# A fitted model's guesses

TaB2 contact on AlGaN2(10-10) | ML-r2SCAN with HSE06 band edges (remark: this method failed a lab check) | n-type SBH: 1.49 eV
TiSi contact on diamond(110) | ML-r2SCAN with HSE06 band edges (remark: this method failed a lab check) | n-type SBH: 4.28 eV
ScNi2 contact on ZnS(110) | ML-r2SCAN with HSE06 band edges (remark: this method failed a lab check) | n-type SBH: 1.02 eV
NbB on H-terminated diamond(001) | ML-r2SCAN with HSE06 band edges (remark: this method failed a lab check) | n-type SBH: 4.57 eV
Lu3Si5 on AlN(10-10) | ML-r2SCAN with HSE06 band edges (remark: this method failed a lab check) | n-type SBH: 2.35 eV
Nb3Sb contact on α-Ga2O3(11-20) | ML-r2SCAN with HSE06 band edges (remark: this method failed a lab check) | n-type SBH: 0.45 eV
ZrPt3 on GaN(000-1) | ML-r2SCAN with HSE06 band edges (remark: this method failed a lab check) | n-type SBH: 1.31 eV
Hf2Au contact on ZnO(0001) | ML-r2SCAN with HSE06 band edges (remark: this method failed a lab check) | n-type SBH: -0.44 eV
TiCu contact on Ge(111) | ML-r2SCAN with HSE06 band edges (remark: this method failed a lab check) | n-type SBH: 0.46 eV
ScNi2Ga on Ga2AsP(001) | ML-r2SCAN with HSE06 band edges (remark: this method failed a lab check) | n-type SBH: 0.76 eV
PtAl2 contact on ZnS(001) | ML-r2SCAN with HSE06 band edges (remark: this method failed a lab check) | n-type SBH: 1.26 eV
TaCr2 on CdS(0001) | ML-r2SCAN with HSE06 band edges (remark: this method failed a lab check) | n-type SBH: -0.13 eV
Mg2Au contact on Si(100) | ML-r2SCAN with HSE06 band edges (remark: this method failed a lab check) | n-type SBH: 0.46 eV
Ni2B on Ge(001) | ML-r2SCAN with HSE06 band edges (remark: this method failed a lab check) | n-type SBH: 0.59 eV
PdSb on AlP(110) | ML-r2SCAN with HSE06 band edges (remark: this method failed a lab check) | n-type SBH: 0.94 eV
Pd5B2 on 4H-SiC(000-1) | ML-r2SCAN with HSE06 band edges (remark: this method failed a lab check) | n-type SBH: 1.17 eV